- ordered In0.5Al0.5N (Pmc21), yttrium on the indium site (YIn): ML-HSE (remark: further charges may be stable) transition level above valence band (+1/0) 0.01 eV
- junction between β-Al1.25Ga0.75O3 and β-Al1.25In0.25Ga0.5O3, coherently strained to (010)-oriented β-Al0.25In0.5Ga1.25O3: an ML model of a dielectric-dependent hybrid + spin-orbit coupling (remark: this method failed a lab check) electron barrier from the first layer into the second -0.46 eV